Within ML-DFT (r2SCAN), RhFe3Te8 in R-3 is found to have a predicted energy gap of 0.00 eV.
Within ML-r2SCAN+rVV10 with HSE06 band edges, a cubic LuMg(100)/rhombohedral GeSb2Te4(0001) Schottky contact (remark: this method failed a lab check) is found to have an electron barrier height of 0.05 eV.
Within ML-r2SCAN+rVV10, a-H48N30Si22 (mass density 2.284 g cm⁻³) (remark: a learned potential made the glass) is found to have a formation energy of -0.59 eV per atom.
Within ML-r2SCAN with HSE06 band edges, Lu5Si3 on diamond(110) (remark: this method failed a lab check) is found to have an electron barrier height of 4.25 eV.